A machine-learned model estimated all of the following values to approximate the stated functional; they are not calculations or measurements. Some random noise has been added.

Checked the ML-DFT (r2SCAN) relaxed work of separation (impurity left on the energetically preferred surface) for PdCoO2(01-12) covered first with F at 1/3 monolayer coverage and then with Ag(001) (remark: not checked against measurements) and got 1.22 J/m^2.
Question: For the Mo(110)-on-Sr-terminated SrZrO3(101) interface carrying 2/3 ML of S (remark: not checked against measurements), what is the work of separation (relaxed separated slabs minus the joined interface, per unit area, with the impurity on its preferred side) in ML-DFT (r2SCAN)? Answer: 0.37 J/m^2.
The ML-r2SCAN+rVV10 film-substrate work of separation (including relaxation, with the impurity remaining on the surface where it is more stable) for an interface holding an amount of N equivalent to 0.38 ML between Ti(0001) and TiB(210) (remark: this method has passed no lab check, and failed one on pairs that react) is 4.0 J/m^2.
The entry for RuAl(110) on YAlO3(100) with N impurities at 9.2e14 cm⁻² where the two meet (remark: not checked against measurements) records the ML-DFT (r2SCAN) work of separation as 1.2 J/m^2.
Our ML-r2SCAN+rVV10 estimate of the work of separation after relaxation for Sn(100) on W-terminated W2B(001) with 7.0e14 Zr atoms per square centimetre where the two meet (remark: this method has passed no lab check, and failed one on pairs that react) is 2.89 J/m^2.
Here the work of separation (relaxed, with the impurity staying on whichever surface gives the lower energy) for the Y(0001)-on-MoB(112) interface carrying C impurities at 1.2e15 cm⁻² (remark: not checked against measurements) is given by ML-DFT (r2SCAN) as 1.9 J/m^2.
Our ML-DFT (r2SCAN) estimate of the film-substrate work of separation (including relaxation, with the impurity remaining on the surface where it is more stable) for W(110) on ScB2(10-11) with a sheet density of 7.2e14 Cr atoms per cm² where the two meet (remark: not checked against measurements) is 3.8 J/m^2.
The value we adopt for the ML-r2SCAN+rVV10 relaxed adhesion energy (work per area to split the interface, minimized over which surface keeps the impurity) of Ag(111) bonded to WB(112) with an amount of Ti equivalent to 0.75 ML in between (remark: this method has passed no lab check, and failed one on pairs that react) is about 3.17 J/m^2.
Question: For a layer of Ni(001) on a substrate of PtCoO2(01-12) with S at a coverage of 1/3 ML sandwiched between them (remark: not checked against measurements), what is the relaxed work of separation in ML-DFT (r2SCAN)? Answer: 0.7 J/m^2.
We consider an overlayer of NiAl(110) on Ta2C(01-11) with an amount of N equivalent to 2/3 ML at the buried interface (remark: this method has passed no lab check, and failed one on pairs that react), for which the ML-r2SCAN+rVV10 relaxed interfacial work of separation is 2.07 J/m^2.
For Rh(111) deposited over 9.9 atoms/nm² of S on ZnO(10-10) (remark: not checked against measurements), the impurity-modified work of separation expected from ML-DFT (r2SCAN) is 0.2 J/m^2.
Our ML-r2SCAN+rVV10 estimate of the relaxed interfacial work of separation for Pd(111) deposited over 9.1e14 B atoms per square centimetre on β-silicon nitride-structured Si3N4(10-10) (remark: this method failed its lab check) is about 2.89 J/m^2.
Within ML-r2SCAN+rVV10, the work of separation after relaxation for CuPd(110) in contact with RuO2(100) across an interface containing C at 0.81 monolayer coverage (remark: this method has passed no lab check, and failed one on pairs that react) comes to 0.9 J/m^2.
The table lists the ML-r2SCAN+rVV10 relaxed separation work (lower of the values for leaving the impurity on the film or on the substrate) for the Tl(0001)-on-V-terminated VB2(0001) interface carrying 4.3 atoms of Mn per square nanometre (remark: this method has passed no lab check, and failed one on pairs that react) as 2.3 J/m^2.
The ML-r2SCAN+rVV10 functional places the relaxed work of adhesion for the Ni(111)/LaInO3(100) interface with S at a coverage of 0.59 ML (remark: this method failed a lab check: a work of adhesion's change between two substrates) at about 0.36 J/m^2.
The relaxed film-substrate work of separation that ML-DFT (r2SCAN) assigns to the W(110)/NaF(001) boundary decorated with 4.8 atoms/nm² of Al (remark: not checked against measurements) is about 0.67 J/m^2.
